These calculated values have been blurred a little, so none is exact

monoclinic HfO2, pair made of a La substitutional on Hf and a Ba substitutional on Hf
functional: approximate HSE
binding energy (positive if they attract) (Fermi level at mid-gap): -0.17 eV

anatase TiO2, interstitial In (In_i) diffusion, charge state +3
functional: approximate r²SCAN
migration barrier (in all three dimensions): 1.39 eV

rock-salt MgO, interstitial Zn (Zn_i) diffusion, charge state +2
functional: approximate r²SCAN
migration barrier (in all three dimensions): 0.77 eV

C in Fd-3m, Sn migration by the interstitial mechanism, diamond-cubic, charge 0, unpaired electrons: 2
functional: approximate r²SCAN
remark: If the spin changes on the way, to 0 unpaired electrons, the barrier in r2SCAN could be as low as 5.76 eV; If the spin changes on the way, to 0 unpaired electrons, the barrier in HSE06 could be as low as 5.79 eV; In r2SCAN, in the smaller cell, this record's own spin lies at only 5.92 eV at the highest saddle of the path with 0 unpaired electrons
migration barrier (in all three dimensions): 6.83 eV

4H-SiC in P63mc, pair made of N in an interstitial position and a Cl substitutional on C
functional: approximate HSE
transition level above valence band (0/-1): 3.37 eV

2H-MoS2, pair made of the S vacancy and a Nb substitutional on Mo
functional: approximate HSE
binding energy (positive if they attract) (between neutral defects): 0.23 eV

β-Ga2O3, pair made of H in an interstitial position and an In substitutional on Ga
functional: approximate HSE
binding energy (positive if they attract) (In_Ga(0) + H_i(+1) → In_Ga–H_i(+1)): 0.03 eV

zinc-blende AlAs, interstitial Fe (Fe_i) diffusion, charge state +1, unpaired electrons: 3
functional: approximate r²SCAN
migration barrier (in all three dimensions): 0.37 eV

wurtzite GaN, pair made of a Sn substitutional on Ga and a Li substitutional on Ga
functional: approximate HSE
binding energy (positive if they attract) (between neutral defects): 3.22 eV

bixbyite In2O3 in Ia-3, N substitutional on O
functional: approximate HSE
transition level below conduction band (+4/+3): 1.9 eV

bulk 2H-WSe2, interstitial Mg (Mg_i) diffusion, charge state +2
functional: approximate HSE
migration barrier (within the (0 0 1) plane): 1.26 eV

HfZrO4 in Pc, Si on Hf's site next to a vacancy of O, an ordered alloy
functional: approximate HSE
transition level above valence band (0/-1): 4.81 eV

monoclinic ZrO2 in P21/c, pair made of a Ti substitutional on Zr and a F substitutional on O
functional: approximate HSE
binding energy (positive if they attract) (F_O(+1) + Ti_Zr(0) → F_O–Ti_Zr(+1)): 0.35 eV

low quartz (SiO2), pair made of a C substitutional on O and a C substitutional on O
functional: approximate HSE
binding energy (positive if they attract) (C_O(-1) + C_O(0) → C_O–C_O(-1)): 3.8 eV

β-Si3N4, pair made of a C substitutional on N and an Al substitutional on Si
functional: approximate HSE
binding energy (positive if they attract) (Al_Si(0) + C_N(+1) → Al_Si–C_N(+1)): 0.08 eV

θ-Al2O3, diffusion of the Sn_Al-V_Al complex, charge state -2
functional: approximate r²SCAN
remark: The r2SCAN search in the smaller supercell gave a path whose top lies 0.3 eV above this path's highest saddle in that same cell
migration barrier (along [0 1 0]): 2.75 eV

zinc-blende GaAs in F-43m, Se on As's site next to Te on As's site
functional: approximate HSE
binding energy (positive if they attract) (between neutral defects): -0.39 eV

h-BN, pair made of the N vacancy and a Be substitutional on B
functional: approximate HSE
transition level above valence band (-1/-2): 5.83 eV

monoclinic InGaZnO4 in P2/m, pair made of F in an interstitial position and F in an interstitial position, an ordered alloy
functional: approximate HSE
remark: F_i can rearrange into a lower defect
binding energy (positive if they attract) (F_i(0) + F_i(0) → F_i–F_i(0)): 2.68 eV

ZrSiO4 in I41/amd, Al on Si's site next to N on O's site
functional: approximate HSE
binding energy (positive if they attract) (Al_Si(-1) + N_O(0) → Al_Si–N_O(-1)): -0.31 eV

zinc-blende GaSb, interstitial Pd (Pd_i) diffusion, charge state 0
functional: approximate HSE
migration barrier (in all three dimensions): 0.04 eV

rhombohedral LaAlO3, pair made of the Al vacancy and a N substitutional on O
functional: approximate HSE
remark: the host may rearrange around N_O–v_Al(+4); the host may rearrange around v_Al(+1)
binding energy (positive if they attract) (N_O(+3) + v_Al(+1) → N_O–v_Al(+4)): 6.99 eV

bixbyite Sc2O3, interstitial Ga (Ga_i) diffusion, charge state +1
functional: approximate r²SCAN
migration barrier (in all three dimensions): 1.49 eV

zinc-blende CdTe in F-43m, In on Cd's site next to a vacancy of Cd
functional: approximate HSE
transition level above valence band (+1/-1): 0.03 eV

diamond cubic Si, pair made of F in an interstitial position and substitutional Au
functional: approximate HSE
binding energy (positive if they attract) (Au_Si(0) + F_i(+1) → Au_Si–F_i(+1)): 0.75 eV

wurtzite BeO, interstitial Pt (Pt_i) diffusion, charge state 0
functional: approximate r²SCAN
migration barrier (within the (0 0 1) plane): 1.43 eV

wurtzite AlN in P63mc, pair made of a Sc substitutional on Al and a Mg substitutional on Al
functional: approximate HSE
transition level above valence band (0/-1): 0.19 eV